ML estimates for known or invented materials (not first-principles results)

According to ML-r2SCAN meta-GGA, CaNpIr4 (F-43m) has an interband ε2 (0.5 eV) of 87.